{"compound": "Sc3Ta3Au4", "space_group": "P4/mmm", "method": "ML-r²SCAN", "estimated bandgap energy [eV]": 0.00}